Surrogate-model predictions

| crystal | system | method | remark | result |
|---|---|---|---|---|
| wurtzite AlN | complex of C on the N site and a Zn atom occupying an Al site | ML-predicted HSE06 | shallow levels aren't counted | E(+3/+2) − E_VBM 0.95 eV |
| monoclinic HfO2 | complex of Y at a Hf site and a Ni interstitial | surrogate HSE06 | shallow levels aren't counted | (+2/+1) level measured from the valence band maximum 1.31 eV |
| monoclinic ZrO2 | complex of a vacant zirconium site and an extra, interstitial manganese atom | ML-estimated HSE06 | - | binding energy (positive if they attract) (v_Zr(0) + Mn_i(+3) → v_Zr–Mn_i(+3)) 2.89 eV |
| crystalline InGaZnO4, with Ga and Zn ordered in rows | P occupying one O site in the first coordination shell of As occupying one O site | surrogate HSE06 | shallow levels aren't counted | +1/0 level, VBM-referenced 2.04 eV |